formula & symmetry & method & absorption cross section per unit volume of a small sphere in water from 700 to 1350 nm [μm²/μm³] \\
\hline
Ca2Hf3ZrSi4Ir10 & P-4, tetragonal & ML-r2SCAN & 5.0 \\
Ba3Sr12In & P4/mmm & ML-r2SCAN & 8.0 \\
La4COTe2 & P2/m & ML-r2SCAN & 13 \\
Rh2PTe3 & Pm, monoclinic & ML-r2SCAN & 4.4 \\
TmGa3Pd5 & P41212 & ML-r2SCAN & 5.0 \\
ScAu2La2Ga2 & P2, monoclinic & ML-r2SCAN & 5.1 \\
Sc12Zn2Co4Ag & Cmmm, orthorhombic & ML-r2SCAN+rVV10 & 5.5 \\
ThSc2Ti5Co15Ni & Cm, monoclinic & ML-r2SCAN & 3.7 \\
Rh4GeTe3 & Cmcm & ML-r2SCAN & 5.2 \\
Ta4Nb8Si3NiPt2 & Amm2 & ML-r2SCAN & 3.5 \\
WMn & P63/m & ML-r2SCAN & 3.5 \\
MgCuSi & P2_1/c, monoclinic & ML-r2SCAN & 4.8 \\
Zr6AuBi & Pm-3 & ML-r2SCAN & 3.2 \\
AlHfRhIr & F-43m, cubic & ML-r2SCAN & 6.8 \\
Cu2CoSn3S8 & R-3m & ML-r2SCAN & 3.3 \\
La2Ir2Rh & C2/c & ML-r2SCAN & 4.1 \\
PbY7N7 & P4/mmm, tetragonal & ML-r2SCAN & 15 \\
Sr2PdAl3 & R-3m, rhombohedral & ML-r2SCAN & 4.9 \\
CuPd2Bi4 & C2/m, monoclinic & ML-r2SCAN & 2.8 \\
Sr3Sc2HfAs6 & C2/m, monoclinic & ML-r2SCAN+rVV10 & 10 \\
ZrTiGa4 & F-43m, cubic & ML-r2SCAN & 3.9 \\
Au4SnSb & C2/m, monoclinic & ML-r2SCAN & 2.4 \\
Sr3Mg4B4 & Immm, orthorhombic & ML-r2SCAN & 8.0 \\
Y5MgGa2Re2Ag5 & I4/mmm, tetragonal & ML-r2SCAN & 5.9 \\